| crystal | symmetry | functional | high-frequency dielectric constant ε∞ |
|---|---|---|---|
| Cs2LiPO4 | F-43m | ML-DFT (r2SCAN) | 2.66 |
| cubic KCa4B3N6 | Im-3m | ML-DFT (r2SCAN) | 3.90 |
| Cs7Sr2Ta7O23 | P21 | ML-hybrid DFT (HSE06) | 3.03 |
| Tb5O4F7 | Aem2 | ML-DFT (r2SCAN) | 3.16 |